Estimated by a model fitted to DFT

CuS<sub>2</sub> (100) [Pa-3]/In<sub>4</sub>Se<sub>3</sub> (010) [Pnnm] | surrogate r²SCAN+rVV10 (remark: this method failed a lab check: work of separation) | interfacial work of separation 0.33 J m-2
Ta<sub>2</sub>B (001) [I4/mcm]/LaAsTe (001) [Pnma] | surrogate r²SCAN+rVV10 (remark: this method failed a lab check: work of separation) | interfacial work of separation 2.14 J m-2
SrMg (111) [Pm-3m]/Tl (0001) [P6<sub>3</sub>/mmc] | surrogate r²SCAN+rVV10 | interfacial work of separation 1.2 J m-2
Ag (111)/Y-terminated YB<sub>2</sub> (0001) interface | surrogate r²SCAN+rVV10 (remark: this method has passed no lab check, and failed one on pairs that react) | interfacial work of separation 2.35 J m-2
LaPt<sub>2</sub> (110) [Fd-3m]/Cd (0001) [P6<sub>3</sub>/mmc] | surrogate r²SCAN+rVV10 | interfacial work of separation 2.07 J m-2
Fm-3m Pt(110) on Pm-3n Nb3Sn(100) | surrogate r²SCAN+rVV10 | interfacial work of separation 5.96 J m-2
PaAs (100) [Fm-3m]/BP (100) [F-43m] | surrogate r²SCAN+rVV10 (remark: this method failed a lab check: work of separation) | interfacial work of separation 2.32 J m-2
Pbam Ru5Si3(110) on Cmce CoGe2(111) | surrogate r²SCAN+rVV10 | interfacial work of separation 3.49 J m-2